Estimated by a model fitted to DFT

With estimated DFT-HSE06, we obtain for Ca on La's site next to Se on O's site in rhombohedral LaAlO3 (R-3c) (remark: shallow levels aren't counted) a (+5/+3) transition level above the valence band of 0.18 eV.